Rough figures, taken from calculations and perturbed at random

formula	space group	case	functional	remark	result
silicon	-	Bi on Si's site next to Se on Si's site	approximate HSE06	-	charge-conserving binding energy for Bi_Si(0) + Se_Si(0) → Bi_Si–Se_Si(0) 1.12 eV
wurtzite BeO	-	single O vacancy as a nearest neighbour of substitutional Li on the Be site	approximate HSE06	-	transition level above valence band (+1/0) 3.89 eV
monoclinic ZrO2	-	Ca_Zr-Ti_Zr complex	approximate HSE06	the host may rearrange around Ca_Zr–Ti_Zr(+1); a lower state of Ca_Zr–Ti_Zr(+1) may be missing; the host may rearrange around Ca_Zr–Ti_Zr(0)	+1/0 thermodynamic level (from VBM) 1.22 eV
alpha-quartz GeO2	P3121	empty O lattice site in the first coordination shell of P occupying one Ge site	approximate HSE06	P_Ge–v_O(0) is lower with its parts further apart	binding energy, neutral complex from neutral partners -0.61 eV
HfZrO4	Pc	N substituting for O immediately neighbouring substitutional La on the Zr site, an ordered alloy	approximate HSE06	-	binding energy (positive if they attract) (La_Zr(-1) + N_O(-1) → La_Zr–N_O(-2)) -0.54 eV
4H-SiC	P63mc	V_Si-H_i complex	approximate HSE06	v_Si–H_i(+1) can rearrange into a lower defect; v_Si–H_i can rearrange into a lower defect; at or just beyond a band edge in HSE06	ε(+1/0) above the valence band maximum 0.12 eV
polar orthorhombic HfO2	-	Mg_Hf substitution paired with substitutional Y on the Hf sublattice	approximate HSE06	-	thermodynamic 0/-1 level above the valence band 1.44 eV
TiN	-	Cu_Ti–V_Ti complex, rock-salt	approximate r2SCAN	-	migration enthalpy (in all three dimensions) 2.88 eV
cubic Y2O3	Ia-3	first-neighbour pair formed by Si occupying one Y site and a single Ge atom replacing Y	approximate HSE06	-	fixed-charge binding energy (q = +2) 0.69 eV
crystalline InGaZnO4, with Ga and Zn ordered in rows	-	hafnium replacing an indium atom paired with a vacancy on the oxygen site	approximate HSE06	-	binding energy for all-neutral constituents -0.24 eV
anatase TiO2	-	Cr(i) with charge +3, unpaired electrons: 3	approximate r2SCAN	-	energy barrier for diffusion (excluding formation) (in all three dimensions) 1.49 eV
zinc-blende ZnSe	-	complex of one Li atom in place of a host Zn atom and the Zn monovacancy at nearest-neighbour separation	approximate HSE06	Li_Zn–v_Zn can rearrange into a lower defect; the host may rearrange around v_Zn(+1)	complex binding energy, Li_Zn(-1) + v_Zn(+1) → Li_Zn–v_Zn(0) 0.64 eV